Properties predicted by machine learning for real and hypothetical materials (not first-principles results)

fluorite-type PtIn₂(110)/tetragonal GeO₂(110) contact by ML-r²SCAN+rVV10 with HSE06 band edges (remark: this method failed a lab check) -> electron Schottky barrier 0.4 eV
interface between PdCoO₂ and 3C-SiC(110) by ML-DFT-r2SCAN -> areal energy density of the interface -2.0 J m⁻²
MnLaGe₃ [I4mm, #107], neutral missing Mn atom (V_Mn), Mn-rich chemical potentials by ML-DFT-r2SCAN -> E_f 0.6 eV
Ni₂LaB₂ [I4/mmm, #139] by ML-DFT-r2SCAN -> plasma energy ħω_p 4.6 eV